# Approximate values from a learned model (not simulated directly)

ML-r2SCAN run on Cu3Se2 on SiGe(110) finished: interface energy = 0.45 J/m²
ML-r2SCAN+rVV10 run on amorphous Al77Co14Ti5Hf4 oxide (remark: a learned potential made the glass) finished: density = 3.88 g/cm³
ML-r2SCAN run on Sn6Pb10Zr5O16Se4S6 (I4/mmm) finished: shear modulus = 37.1 GPa
ML-HSE06 run on CuGa3As2Te2 (P-4m2), N on Te's site (remark: further charges may be stable) finished: transition level above valence band (0/-1) = 0.05 eV
ML-r2SCAN+rVV10 run on non-crystalline 53.8Y2O3-46.2CaO (mol%) (remark: a learned potential made the glass) finished: density = 4.45 g/cm³
ML-r2SCAN run on W2BiO7 (P2/c) finished: formation energy = -2.04 eV per atom
ML-RPBE run on PdCs2S3 (Cc), (3 1 -1) facet finished: adsorption energy of H by RPBE = -0.16 eV
ML-r2SCAN+rVV10 run on NiAlO2F (Cc) finished: estimated band gap = 2.30 eV
ML-r2SCAN run on amorphous Mg54Al37Si9 oxide (remark: a learned potential made the glass) finished: estimated gap with tail states = 3.74 eV
ML-r2SCAN and r2SCAN+rVV10 run on NbLiCs2O4 (P-1) finished: static dielectric constant = 8.1
ML-r2SCAN+D3 run on non-crystalline As9Sb17Te57Se17 (remark: a learned potential made the glass) finished: formation energy = 0.02 eV/atom
ML-r2SCAN and r2SCAN+rVV10 run on CdY2Se4 (Fd-3m) finished: electronic permittivity = 6.49